ML-r2SCAN meta-GGA gives OS4Zn5 (No. 119) a κ_L (avg., isotopically pure, 300 K, r2SCAN-BTE) of 16.4 W/m·K. ML-r2SCAN+U gives Ba2CrO6Pa (No. 225) (absolute temperature 300 K) a lattice thermal conductivity without isotope scattering of 7.1 W/m·K. ML-r2SCAN meta-GGA gives BaH6K4 (No. 63) (absolute temperature 300 K) a lattice thermal conductivity without isotope scattering of 1.84 W/m·K. ML-r2SCAN+rVV10 predicts that AsNb2S10 (No. 18) (absolute temperature 300 K) has a lattice thermal conductivity without isotope scattering of 1.51 W/m·K. ML-r2SCAN+U predicts that Ni6O8Ti (No. 225) (absolute temperature 300 K) has a lattice thermal conductivity without isotope scattering of 13.1 W/m·K. ML-r2SCAN meta-GGA predicts that GaLaO6Y2 (No. 1) has a κ_L (avg., isotopically pure, 300 K, r2SCAN-BTE) of 3.17 W/m·K. ML-r2SCAN meta-GGA gives B8P7Sb (No. 216) a κ_L (avg., isotopically pure, 300 K, r2SCAN-BTE) of 181 W/m·K. ML-r2SCAN meta-GGA gives Al2CdO4 (No. 62) (absolute temperature 300 K) a lattice thermal conductivity without isotope scattering of 9.3 W/m·K. ML-r2SCAN meta-GGA gives Ba3ScIrO6 (R-3c) (at 300 K) a lattice thermal conductivity without isotope scattering of 6.2 W/m·K. ML-r2SCAN+rVV10 predicts that Rh2Se3Si3 (No. 148) has a κ_L (avg., isotopically pure, 300 K, r2SCAN-BTE) of 16.2 W/m·K. ML-r2SCAN+rVV10 gives ZnInCu3Sb4S7 (P21) (temperature: 300) a κ_L (avg., isotopically pure, 300 K, r2SCAN-BTE) of 2.34 W/m·K. ML-r2SCAN meta-GGA gives CuP2YZn (No. 156) (absolute temperature 300 K) a lattice thermal conductivity without isotope scattering of 5.3 W/m·K.